Estimates, from a fitted model

# ML-estimated fundamental band gap [eV]; ML-estimated formation enthalpy [eV/atom]
TlAs0.98Sc0.02S2, 2.09 -0.29
Lu0.16La0.84VO4, 3.39 -3.17
Sr2Yb2Se7, 1.22 -1.72
Sr2GdInS5, 2.82 -1.95
MnAlO2F4 (P-1), 2.58 -2.73
Li2SiGa2S6, 4.07 -1.13
Ba3N2, 0.82 -0.67
Ba3SnCr2Se8 (Pnma), 0.85 -1.32
YFe2BiO6, 1.82 -2.16
Ca2BeN1.8Sb0.2, 2.01 -1.09
Sr3Sn(PSe4)2, 1.97 -1.12
NdAsSe4, 1.41 -0.95
PrCaAsO, 1.79 -2.47
SmV0.4Sb0.6O4, 3.35 -2.88
AgNaHgGeTe4, 0.61 -0.29
In2Mg0.6Ni1.4Se5, 1.12 -0.63
Be2Tb0.05Si0.95O4, 8.19 -3.17
Gd2HfS5, 1.54 -2.13
Ga1.96Si0.04O3, 5.09 -2.28
BiPbNO2 (I4/mmm), 1.18 -0.72
As3BiK4O7, 2.99 -1.63
Er5NaS8, 2.59 -2.24
Ce3O4, 1.93 -3.70
C13.44N0.56H16O14Zn, 3.21 -0.66
Cs2SnBr0.34Cl5.66, 4.33 -1.79
Ba4InAgO6, 3.00 -2.38
Rb2In3AgSe6, 1.71 -0.85
PtS1.8Se0.2 (P-3m1), 0.86 -0.37
PSe1.8Te0.2, 1.99 -0.13
Zn0.9Mn0.1Cr2Se4, 1.30 -0.78
ZnW0.37Mo0.63O4 (P2/c), 3.16 -2.01
Tl2Hf(AsO3)2, 3.08 -1.84